ML-r2SCAN+rVV10 predicts that monolayer h-BN in contact with V (110) has an unrelaxed work of adhesion of 1.57 J m-2.
ML-r2SCAN+rVV10 with HSE06 band edges gives monolayer ZrS$_2$ in contact with As (0001) (remark: this method failed a lab check) a Schottky barrier height for electrons of 0.26 eV.
ML-r²SCAN gives amorphous Mo62Fe17Ta21 (remark: a learned potential made the glass) a per-atom formation energy of 0.28 eV per atom.
ML-r2SCAN+U predicts that NaSr$_2$Cr$_2$F$_{10}$ in P$\bar{1}$ has a hole effective mass m$_p$* of 26.0 mₑ.
ML-r2SCAN+rVV10 gives amorphous titanium-germanium-tellurium (32 at.% Ti, 23 at.% Ge and 45 at.% Te) (remark: a learned potential made the glass) a dens. of 5.31 g/cm3.
ML-r2SCAN+rVV10 predicts that amorphous Mg$_{50.4}$B$_{1.6}$O$_{38.4}$N$_{9.6}$ (remark: a learned potential made the glass) has a dens. of 2.80 g/cm3.
ML-HSE gives Se on As's site in CoAs3 in Im-3 (remark: further charges may be stable) a transition level ε(0/-1) measured from the VBM of 0.27 eV.
ML-r2SCAN+rVV10 predicts that amorphous Ta79K15Y6 oxide (remark: a learned potential made the glass) has a modulus of elasticity in tension of 77 GPa.